Estimated by a model fitted to DFT

Formula & Space group & System & Theory & Migration barrier [eV] \\
\hline
La2O3 & P-3m1 & Cu migration by the vacancy mechanism, hexagonal, on La's site, paired with a vacancy of La, charge -4 & estimated r2SCAN meta-GGA & 1.6 \\